SrCaHfSnO6 [F-43m] by ML-r2SCANh => static ε<sub>r</sub> 31.7
NaScSi15O32 [Pmm2] by ML-B3LYP => static ε<sub>r</sub> 4.51
TlSr2(CO3)3F [P-6m2] by ML-r2SCAN => static ε<sub>r</sub> 9.1
LiBa3TaO6 [R-3c] by ML-r2SCANh => static ε<sub>r</sub> 25.8
monoclinic ZnInGaAsPS [Cm] by ML-r2SCAN => static ε<sub>r</sub> 12.0
monoclinic Li<sub>4</sub>Ca<sub>3</sub>Si<sub>2</sub>N<sub>6</sub> [C2/m] by ML-r2SCAN => static ε<sub>r</sub> 18.7
monoclinic Sr<sub>2</sub>TaMoO<sub>6</sub> [P2<sub>1</sub>/c] by ML-r2SCAN+U and HSE06 => static ε<sub>r</sub> 20.3
CeY3S6 [P21/m] by ML-r2SCAN => static ε<sub>r</sub> 15.4
LiNbO3 [R3c] by ML-HSE06 => static ε<sub>r</sub> 34.1
monoclinic BiSb<sub>3</sub>Te<sub>3</sub>S<sub>3</sub> [Cm] by ML-r2SCAN+rVV10 and PBEsol+U => static ε<sub>r</sub> 125
MgCd2P2 [P-3m1] by ML-r2SCAN => static ε<sub>r</sub> 36.7
monoclinic KTbP<sub>4</sub>O<sub>12</sub> [P2<sub>1</sub>] by ML-r2SCAN => static ε<sub>r</sub> 6.6
monoclinic Sr<sub>2</sub>SbMnO<sub>6</sub> [P2<sub>1</sub>/c] by ML-r2SCAN+U and HSE06 => static ε<sub>r</sub> 16.8
triclinic Sr<sub>2</sub>MgV<sub>4</sub>Se<sub>12</sub> [P1] by ML-r2SCAN and r2SCAN+rVV10 => static ε<sub>r</sub> 15.6
Sr2ZrNb2MoO12 [P3] by ML-HSE06 => static ε<sub>r</sub> 16.9
hexagonal La<sub>3</sub>AgSiSe<sub>7</sub> [P6<sub>3</sub>] by ML-HSEsol => static ε<sub>r</sub> 15.7
Ag2ZnSiSe2S2 [Pmn21] by ML-r2SCAN => static ε<sub>r</sub> 9.1
monoclinic Na<sub>2</sub>BaHf(NbO<sub>4</sub>)<sub>2</sub>(SO<sub>4</sub>) [Cc] by ML-PBE0 => static ε<sub>r</sub> 26.4
orthorhombic HgMgS<sub>2</sub> [Pmn2<sub>1</sub>] by ML-r2SCAN and r2SCAN+rVV10 => static ε<sub>r</sub> 11.4
monoclinic Bi(HSeO<sub>3</sub>)(SeO<sub>3</sub>) [Cc] by ML-r2SCAN and r2SCAN+rVV10 => static ε<sub>r</sub> 13.3
hexagonal Ba<sub>4</sub>Ta<sub>2</sub>O<sub>9</sub> [P-6] by ML-r2SCANh => static ε<sub>r</sub> 15.7
BeHgTe₂ [I-42d] by ML-HSEsol => static ε<sub>r</sub> 13.1
AgHg3SbO6 [R-3c] by ML-r2SCAN => static ε<sub>r</sub> 11.4
tetragonal cadmium chloride [P4<sub>2</sub>/nmc] by ML-r2SCAN and r2SCAN+rVV10 => static ε<sub>r</sub> 6.9